# Learned estimates of DFT results (not calculations)

We ran ML-r²SCAN with HSE06's shift on amorphous Al0.58Ge0.23Hf0.19O1.71 (remark: a learned potential made the glass; this method failed a lab check) and found that its estimated Tauc band gap is 5.21 eV.